Crystal	Space group	Method	F_vib(50 K) [meV per atom]
perovskite thallium manganese fluoride	-	ML-r²SCAN+U	31.3
BiLiAg2Se4	I-42m	ML-r²SCAN+rVV10	21.7
Sb2Au	I4/m	ML-r²SCAN+rVV10	16.9
Al2Sr	Fd-3m	ML-DFT-r2SCAN	31.3
LiHg4H6C3N13	P-1	ML-r²SCAN+rVV10	145.6
AlInZn3O6	P4bm	ML-DFT-r2SCAN	66.7
SiMo2O8	C2/m	ML-DFT-r2SCAN	83.2
MoCr2Cu3O9	P63/mmc	ML-r²SCAN+U	68.7
ZnMgCO4	Imma	ML-DFT-r2SCAN	94.6
Li2EuGeS4	I-42m	ML-r²SCAN+rVV10	42.9
PrTeI	P4/nmm	ML-r²SCAN+rVV10	15.6
ScCuF5	C2/c	ML-DFT-r2SCAN	52.0
Fe2AlTe2	Cmmm	ML-DFT-r2SCAN	29.6
SnCu2ZnTe3S	R3m	ML-r²SCAN+rVV10	24.1
TlCuF5	C2/c	ML-DFT-r2SCAN	44.5
Rb2SnO3	Cc	ML-DFT-r2SCAN	43.7